Approximate values from a learned model for real and hypothetical materials

Calculations on the (100) BaInNb2N5 surface [Cmcm] with ML-r2SCAN yield a surface energy of 1.0 J/m2. Calculations on Bi4Ir3S12 [I-43d] with ML-r2SCAN yield a mean linear thermal expansion at 300 K of 10 ppm/K. Calculations on amorphous Si57Al33Ti10 oxide with ML-r2SCAN (remark: a learned potential made the glass) yield a formation energy of -3.0 eV/atom. Calculations on K2RaNi(NO2)6 [Fm-3] with ML-r2SCAN+U yield a formation energy of -1.0 eV/atom.